Machine-learning estimates for known or invented materials:

When a-SiO$_{2}$/(Ag,Lu)O$_{x}$/a-HfO$_{2}$ (Ag:Lu = 75:25 in the interlayer) is calculated with ML-r²SCAN (remark: a learned potential made the glass; this method failed a lab check; the HfO2 is largely crystalline), the threshold shift is -0.870 V.

When monoclinic Ni$_{6}$InAlTiF$_{21}$ [#5] is calculated with ML-r2SCAN+U, the electron effective mass is 17.8 electron masses.

When orthorhombic InScBa$_{3}$Sb$_{4}$ [#31] is calculated with ML-r2SCAN+rVV10, the bulk modulus is 33.2 GPa.

When cubic MnBaF$_{6}$ [#225] is calculated with ML-r2SCAN+U, the hole mass is 11.0 m_e.